ML-DFT-r2SCAN predicts that a-Sn₂₇.₅Zn₇.₁Zr₁.₁O₆₄.₃ (remark: a learned potential made the glass) has a static dielectric constant ε0 of 15.
ML-DFT-r2SCAN predicts that amorphous Zr56Si44 oxynitride with 38% N (remark: a learned potential made the glass) has a static dielectric constant ε0 of 17.